Estimated by a model fitted to DFT

Within ML-r2SCAN+rVV10, orthorhombic Pd₃B(010) on top of tetragonal Hf₃Ge₂(110) is found to have a work of separation of 4.13 J/m². Within ML-r2SCAN+rVV10, orthorhombic LaRh(010) on top of tetragonal Zr₃Te(100) is found to have a work of separation of 2.05 J/m². body-centered cubic W(110) on top of tetragonal MoO₂(101) was studied in ML-r2SCAN+rVV10, where its work of separation equals 3.41 J/m². NaCl-type InTe(100) on top of hexagonal MgTe(101̄0) was studied in ML-r2SCAN+rVV10 (remark: this method failed a lab check: work of separation), where its work of separation equals 0.44 J/m². face-centered cubic Pd(100) on top of orthorhombic GdScO₃(100) was studied in ML-r2SCAN+rVV10 (remark: this method failed a lab check: work of separation), where its work of separation equals 2 J/m². P6/mmm ThNi2(10-11) on P63/mmc Re(0001) was studied in ML-r2SCAN+rVV10, where its work of separation equals 4.06 J/m². cubic TmMg(100) on top of orthorhombic SrGd₂O₄(001) was studied in ML-r2SCAN+rVV10 (remark: this method failed a lab check: work of separation), where its work of separation equals 1.81 J/m². cubic ZnSe(111)B on top of rhombohedral Bi₂Se₃(0001) was studied in ML-r2SCAN+rVV10, where its work of separation equals 0.32 J/m². Within ML-r2SCAN+rVV10, 3C-Ag(111) on top of orthorhombic SrZnO₂(001) (remark: this method failed a lab check: work of separation) is found to have a work of separation of 1.13 J/m². Within ML-r2SCAN+rVV10, MAX-phase Ti₂GaN(0001) on top of cubic antiperovskite Sr₃BiN(110) (remark: this method failed a lab check: work of separation) is found to have a work of separation of 1.17 J/m². Within ML-r2SCAN+rVV10, cubic HfRu(111) on top of antifluorite Rh₂P(110) is found to have a work of separation of 4.19 J/m². Within ML-r2SCAN+rVV10, SiO₂(001) [P4₁2₁2] on top of rhombohedral UO₂F₂(0001) is found to have a work of separation of 1.23 J/m². orthorhombic CaZrO₃(100) on top of cubic Rb₂S(110) was studied in ML-r2SCAN+rVV10, where its work of separation equals 0.89 J/m². Within ML-r2SCAN+rVV10, orthorhombic ZrGeTe₄(010) on top of orthorhombic SnS(100) is found to have a work of separation of 0.22 J/m². Within ML-r2SCAN+rVV10, hexagonal LaZn₅(101̄0) on top of hexagonal Zr₅Al₃C(101̄0) is found to have a work of separation of 2.8 J/m². Within ML-r2SCAN+rVV10, WC-type ZrTe(101̄1) on top of trigonal SiO₂(101̄0) (remark: this method failed a lab check: work of separation) is found to have a work of separation of 2.81 J/m². the Co2Si-structured Ni₂Si(101)–CoAl(110) interface was studied in ML-r2SCAN+rVV10 (remark: this method has passed no lab check, and failed one on pairs that react), where its work of separation equals 3.68 J/m². Within ML-r2SCAN+rVV10, tetragonal HfH₂(112) on top of cubic SrTiO₃(110) (remark: this method failed a lab check: work of separation) is found to have a work of separation of 1.99 J/m². Within ML-r2SCAN+rVV10, hexagonal YB₂(101̄1) on top of cubic MgAg(100) is found to have a work of separation of 2.14 J/m². cubic CuCl(111)A on top of hexagonal Li₃P(0001) was studied in ML-r2SCAN+rVV10, where its work of separation equals 0.92 J/m². Within ML-r2SCAN+rVV10, Pm-3n Nb3Pt(110) on Pnma CaTiO3(100) (remark: this method failed a lab check: work of separation) is found to have a work of separation of 2.7 J/m². Within ML-r2SCAN+rVV10, MgCu2-type ScNi₂(111) on top of tetragonal Ta₂Si(112) is found to have a work of separation of 4.97 J/m². Within ML-r2SCAN+rVV10, β-Zr₂N₂S(0001) on top of orthorhombic AlGaN₂(100) [wurtzite (11-20)] is found to have a work of separation of 2.05 J/m². Within ML-r2SCAN+rVV10, tetragonal CuAlS₂(110) on top of cubic BaSnO₃(110) is found to have a work of separation of 1.57 J/m². Within ML-r2SCAN+rVV10, A15 Cr₃Si(111) on top of cubic PbF₂(111) (remark: this method failed a lab check: work of separation) is found to have a work of separation of 1.65 J/m². cubic La(111) on top of rhombohedral CaCO₃(0001) was studied in ML-r2SCAN+rVV10 (remark: this method failed a lab check: work of separation), where its work of separation equals 0.89 J/m². Within ML-r2SCAN+rVV10, tetragonal TiH₂(101) on top of hexagonal NbSe₂(0001) is found to have a work of separation of 1.14 J/m². Within ML-r2SCAN+rVV10, tetragonal Mo₂B(211) on top of body-centered cubic Ta(110) is found to have a work of separation of 5.71 J/m². hexagonal TaB₂(0001) on top of tetragonal Ba₂HfS₄(001) was studied in ML-r2SCAN+rVV10 (remark: this method failed a lab check: work of separation), where its work of separation equals 1.57 J/m². Within ML-r2SCAN+rVV10, cubic LaSb(100) on top of orthorhombic Ag₂GeO₃(001) (remark: this method failed a lab check: work of separation) is found to have a work of separation of 1.83 J/m². B1 HoS(100) on top of tetragonal Zr₃Te(110) was studied in ML-r2SCAN+rVV10, where its work of separation equals 2.07 J/m². the BN(110) (zinc blende type)–Au(001) interface was studied in ML-r2SCAN+rVV10 (remark: this method failed its lab check), where its work of separation equals 0.8 J/m².